| crystal | symmetry | system | method | remark | result |
|---|---|---|---|---|---|
| NiPt11Rh5Au14 | Pmn2_1, No. 31 | (110) facet | ML-r2SCAN meta-GGA | - | WF 5.34 eV |
| Sr3Cu8Zn3 | Cm, No. 8 | - | ML-DFT (PBEsol) | - | resistivity ρ at 300 K 22.0 μΩ-cm |
| melt-quenched amorphous Si0.63Mg0.29B0.08O0.92N0.5 | - | - | ML-r2SCAN meta-GGA | a learned potential made the glass | static dielectric constant 7.29 |
| CaTh2Se5 | P21/c | (110) surface | ML-r2SCAN+rVV10 | - | γ_surf 0.75 J m⁻² |
| CsBaSr5Au12F5 | Cmmm, No. 65 | - | ML-r2SCAN meta-GGA | - | shear modulus G 21.0 GPa |
| hexagonal In2Se3(10-10)/tetragonal Sr2TiO4(001) interface, coincidence cell 2 | - | - | ML-r2SCAN+rVV10 with HSE06 band edges | - | band offset VBM(film) − VBM(substrate) 0.95 eV |
| Ru(0001) contact to WSSe monolayer (Se side down) | - | - | ML-r2SCAN+rVV10 | - | unrelaxed work of adhesion 1.27 J m⁻² |
| P-4m2 InGaSb2(001) [zincblende (100)] on C2/c LuNbO4(010) | - | - | ML-r2SCAN+rVV10 | this method failed a lab check | work of separation W_sep 0.38 J m⁻² |
| HfGeO4(112) with a Ta(110) overlayer | - | - | ML-r2SCAN+rVV10 with HSE06 band edges | - | electron injection barrier 2.14 eV |
| junction between Hg0.6875Zn0.1875Mg0.125S0.0625Te0.9375 and InSb (substrate: InSb(110)) | - | - | ML-HSE06+SOC | this method failed a lab check | band offset CBM(second layer) − CBM(first layer) 0.26 eV |
| Sc2BeC2 | I4/mmm, No. 139 | (001) facet | ML-r2SCAN meta-GGA | - | WF 3.16 eV |
| junction between In0.125Ga0.875As and In0.5625Al0.4375As (substrate: GaAs(001)) | - | - | ML-HSE06+SOC | this method failed a lab check | band offset VBM(first layer) − VBM(second layer) 0.10 eV |
| orthorhombic NiSi(001) on a hexagonal Sr3GaN3(0001) substrate | - | - | ML-r2SCAN+rVV10 with HSE06 band edges | this method failed a lab check | electron injection barrier -0.53 eV |
| In(101) on CaMoO4(001) (scheelite structure) | - | - | ML-r2SCAN+rVV10 with HSE06 band edges | - | electron injection barrier 0.46 eV |
| Cs4Ti3SiB4O16 | I-42m, No. 121 | - | ML-r2SCAN meta-GGA | - | shear modulus G 38.5 GPa |
| MgRh2 | Fd-3m | - | ML-DFT (PBEsol) | - | resistivity ρ at 300 K 36.9 μΩ-cm |